Properties predicted by machine learning for real and hypothetical materials (not first-principles results).

[ML-r2SCAN+rVV10] Fd-3m LaRh2(110) on C2/m As2Te3(001): interface dipole = -0.9 eV
[ML-r2SCAN+rVV10] tetragonal CuInTe2 (001) with an InSe (0001) (P-6m2) overlayer: interface dipole = 0.0 eV
[ML-r2SCAN+rVV10] Fm-3m SrTe(100) on I-42m Cu2HgGeS4(001): interface dipole = -0.7 eV
[ML-r2SCAN+rVV10] orthorhombic Sr2PdO3 (001) with a tetragonal HgCdTe2 (112) [zincblende (110)] overlayer: interface dipole = 1.8 eV
[ML-r2SCAN+rVV10] P63/mmc AuSn(10-10) on R3c BiFeO3(11-20): interface dipole = -0.3 eV
[ML-r2SCAN+rVV10] cubic MnO (100) with a cubic MgAl2O4 (110) overlayer: interface dipole = 0.9 eV
[ML-r2SCAN+rVV10] rhombohedral GeTe (11-20) with a cubic Ta (111) overlayer: interface dipole = -0.7 eV
[ML-r2SCAN+rVV10] tetragonal BaHfN2 (001) with a tetragonal HgCdTe2 (001) [zincblende (100)] overlayer: interface dipole = 2.1 eV
[ML-r2SCAN+rVV10] trigonal La2O3 (0001) with a cubic BaF2 (111) overlayer, fit 2: interface dipole = -0.5 eV
[ML-r2SCAN+rVV10] cubic Y3Al5O12 (110) with a cubic NaBr (100) overlayer: interface dipole = 0.6 eV
[ML-r2SCAN+rVV10] tetragonal CuGaSe2 (110) with a rhombohedral Bi2Te3 (0001) overlayer: interface dipole = -0.3 eV
[ML-r2SCAN+rVV10] orthorhombic Sr2PdO3 (001) with a cubic Co2FeAl (111) overlayer: interface dipole = 1.6 eV
[ML-r2SCAN+rVV10] F-43m CdTe(100) on Pnma CuSbS2(001): interface dipole = 0.2 eV
[ML-r2SCAN+rVV10] orthorhombic Rh2O3 (100) with a cubic GeTe (110) overlayer: interface dipole = -0.2 eV
[ML-r2SCAN+rVV10] SrTiSiO5 (100) (P21/c) with a monoclinic ZrS3 (001) overlayer: interface dipole = -0.1 eV
[ML-r2SCAN+rVV10] monoclinic MgV2O6 (201) with an orthorhombic RuAs2 (001) overlayer: interface dipole = -0.6 eV
[ML-r2SCAN+rVV10] tetragonal SrTiN2 (001) with a hexagonal BN (0001) overlayer: interface dipole = -0.2 eV
[ML-r2SCAN+rVV10] Pm-3m Ca3BiN(100) on P4mm PbTiO3(210): interface dipole = -1.2 eV
[ML-r2SCAN+rVV10] InSe (0001) (P63/mmc) with a tetragonal ZrSiS (001) overlayer: interface dipole = 0.0 eV
[ML-r2SCAN+rVV10] cubic IrP3 (100) with an orthorhombic SrSnO3 (010) overlayer: interface dipole = -1.2 eV
[ML-r2SCAN+rVV10] trigonal Tm2O2S (0001) with a rhombohedral Ba3W2O9 (01-12) overlayer: interface dipole = -0.5 eV
[ML-r2SCAN+rVV10] Im-3m Cr(110) on Pa-3 RuSe2(100): interface dipole = 0.4 eV
[ML-r2SCAN+rVV10] tetragonal SnO2 (100) with a monoclinic AlGa3N4 (010) [wurtzite (11-20)] overlayer, fit 3: interface dipole = -1.1 eV
[ML-r2SCAN+rVV10] orthorhombic BiF3 (010) with a trigonal CaMg2As2 (0001) overlayer: interface dipole = -0.9 eV